About these data: all values are estimated by a machine-learned model of the named method and are neither calculated nor measured. Some random noise has been added.

ML-predicted r2SCAN | a single Pt interstitial at an interface site in the ZrGe (FeB type)/Si(001) stack (remark: an idealized interface) | segregation energy (final minus initial energy as the dopant leaves the semiconductor interior for the best interface site) | -2.6 eV
Within ML-predicted r2SCAN, the relaxed work of separation (impurity left on the energetically preferred surface) for Tl(0001)/B-ended TaB2(0001) (aluminium diboride structure) with a sheet density of 1.3e15 O atoms per cm² between film and substrate (remark: not checked against measurements) comes to 0.5 J/m².
For the pair binding energy of the C_B substitutional defect adjacent to Se on the As sublattice in zinc-blende BAs (remark: all defects neutral), ML-predicted HSE06 yields about 0.49 eV.
We report the ML-predicted r2SCAN bulk-to-interface segregation energy for the Cl_i defect at the junction of ScSi and SiGe(110) (remark: an idealized interface) as -3.73 eV.
The neutral-pair binding energy for the nearest-neighbour configuration of one Nb atom in place of a host Ge atom and Ga at a site normally held by Ge in SiGe, ordered as zinc blende (the real alloy is random), according to ML-predicted HSE06, is 1.3 eV.
Density functional theory with ML-predicted HSE06 puts the binding energy (separated minus paired, all defects neutral) for an interstitial C atom paired with one Pt atom in place of a host Hf atom at nearest-neighbour distance in hafnon, HfSiO4 at 3.6 eV.
We consider an interstitial Mn atom immediately neighbouring the Al interstitial in zinc-blende GaAs, for which the ML-predicted HSE06 neutral binding energy (referenced to the two isolated neutral defects, positive if pairing is favoured) is 1.4 eV.
Checked the ML-predicted HSE06 binding energy for a complex of Li on the Ga sublattice and Be substituting for Ga at nearest-neighbour separation in zinc-blende GaAs (remark: all defects neutral) and got about 0.73 eV.
Entry for an extra H atom between lattice sites sitting between the Os film and the Si(110) surface (remark: an idealized interface): ML-predicted r2SCAN bulk-to-interface segregation energy = -1.3 eV.
The ML-predicted HSE06 data give the pair binding strength (energy by which the neutral pair lies below its separate neutral constituents) for SiGe containing one Sc atom in place of a host Ge atom and Co substituting for Ge as nearest neighbours as 0.64 eV.
We consider the nearest-neighbour pair of the W vacancy and Br at a site normally held by Se in WSe2 (P63/mmc), for which the ML-predicted HSE06 neutral complex binding energy is 1.55 eV.
This section concerns a single Fe interstitial immediately neighbouring substitutional Ca on the Si site in silicon, whose complex binding energy (sum of the two neutral formation energies minus that of the neutral pair) in ML-predicted HSE06 is about 2.0 eV.
